According to ML-r²SCAN, non-crystalline Fe₀.₆₃Ni₀.₂₄Si₀.₁₃ (remark: a learned potential made the glass) has a formation energy of -0.05 eV/atom.
According to ML-r2SCAN+rVV10, Sb₀.₄₅Te₀.₃₂In₀.₂₃ glass (remark: a learned potential made the glass) has a formation energy of -0.06 eV/atom.
According to ML-r²SCAN, non-crystalline Ta₀.₇₁Nb₀.₁₇B₀.₁₂ (remark: a learned potential made the glass) has a formation energy of 0.05 eV/atom.
At the ML-r2SCAN+rVV10 level, amorphous Si71P22Mg7 oxide (remark: a learned potential made the glass) shows a formation energy of -2.81 eV/atom.
According to ML-r2SCAN+rVV10, aluminum hafnium silicon oxynitride glass (Al₀.₆₄Hf₀.₂₃Si₀.₁₃O₀.₆₇₂N₀.₆₇₂) (remark: a learned potential made the glass) has a formation energy of -2.30 eV/atom.
According to ML-r2SCAN+rVV10, amorphous Ge18Te55S27 (remark: a learned potential made the glass) has a formation energy of -0.04 eV/atom.
At the ML-r²SCAN level, amorphous Mo56Ca28Al16 (remark: a learned potential made the glass) shows a formation energy of 0.27 eV/atom.
According to ML-r2SCAN+rVV10, Se₀.₈₇C₀.₁₃ glass (2.512 g/cc) (remark: a learned potential made the glass) has a formation energy of 0.22 eV/atom.